Rough figures, taken from calculations and perturbed at random.

For the complex formed by Li on the Ga site and an O-site vacancy (Li<sub>Ga</sub>–V<sub>O</sub>) in β-Ga<sub>2</sub>O<sub>3</sub>, we find the approximate HSE06 metastable transition level ε(2−/−) measured down from the CBM to be about 1.71 eV.
[approximate HSE06] The metastable transition level ε(5−/4−) measured down from the CBM for Ta on Hf's site next to interstitial H in HfZrO4 (Pc, an ordered alloy) (remark: some electrons of Ta_Hf–H_i(-5) may be the host's own; Ta_Hf–H_i(-5) may not be converged) is 0.14 eV.
Within approximate HSE06, the metastable transition level ε(4+/5+) measured down from the CBM for the complex formed by C on the O site and Zr on the Hf site (C<sub>O</sub>–Zr<sub>Hf</sub>) in monoclinic HfO<sub>2</sub> comes to 4.2 eV.
In the approximate HSE06 description of the complex formed by Ta on the Hf site and an O interstitial (Ta<sub>Hf</sub>–O<sub>i</sub>) in ordered Hf<sub>0.5</sub>Zr<sub>0.5</sub>O<sub>2</sub> (Pc, atomically ordered alloy), the metastable transition level ε(+/2+) measured down from the CBM is 4.78 eV.
Turning to the complex formed by Si on the Y site and Si on the Y site (Si<sub>Y</sub>–Si<sub>Y</sub>) in cubic Y<sub>2</sub>O<sub>3</sub>, the approximate HSE06 metastable transition level ε(+/2+) measured down from the CBM amounts to 0.92 eV.
The approximate HSE06 value of the metastable transition level ε(3−/2−) measured down from the CBM for Ga on Zr's site next to Sr on Zr's site in monoclinic ZrO2 (P21/c) is about 3.29 eV.
The approximate HSE06 data give the metastable transition level ε(6−/5−) measured down from the CBM for the complex formed by C on the Al site and Ge on the Al site (C<sub>Al</sub>–Ge<sub>Al</sub>) in alpha-Al<sub>2</sub>O<sub>3</sub> (R-3c) (remark: C_Al–Ge_Al(-6) has rearranged away from the named sites; some electrons of C_Al–Ge_Al(-6) may be the host's own; C_Al–Ge_Al(-6) may not be converged) as 0.8 eV.
